Machine-learning estimates for possibly hypothetical materials

ML-r2SCAN+rVV10 predicts that Ba5Ta4O15 (P63/mmc, no. 194) has an estimated E_gap of 3.62 eV.
ML-r2SCAN with HSE06 band edges gives a H interstitial (H(i)) in B4C (Cm, no. 8) (in the growth that favours it most) (remark: further charges may be stable) an E_form (E_F at midgap) of 2.35 eV.
ML-DFT-HSE06 gives K2CaCdH2F4 (Pnma) a high-frequency dielectric constant ε_∞ of 2.33.
ML-DFT-r2SCAN predicts that crystalline Ta3SnC4 on amorphous Al2O3 with 4.5 O/nm² between them (remark: a learned potential made the glass; this method failed a lab check) has an effective gate work function φ_m,eff of 4.17 eV.